Estimates for ideal, clean interfaces

Formula, Method, Remark, Result
R32 Ni3Se2(10-11) on Pm-3m LaPb3(110), surrogate r2SCAN+rVV10, -, work of separation (WoS) 1.3 J m⁻²
fcc Au(111)/trigonal La2O2S(0001) junction, surrogate r2SCAN+rVV10, this method failed a lab check: work of separation, work of separation (WoS) 0.81 J m⁻²
Mg(0001) on an O-terminated PdCoO2(0001) (delafossite structure) substrate, surrogate r2SCAN+rVV10, "this method has passed no lab check, and failed one on pairs that react", interfacial cleavage energy 4.76 J m⁻²
rhombohedral NiS(10-11)/β′-NbRu(101) junction, surrogate r2SCAN+rVV10, -, work of separation (WoS) 3.5 J m⁻²